Machine-learning estimates, not calculations

| Crystal | Functional | Remark | Work of separation W_sep [J/m2] |
|---|---|---|---|
| cubic Rh (111)/tetragonal ZnSb2O6 (100) | ML-r2SCAN+rVV10 | this method failed a lab check: work of separation | 1.87 |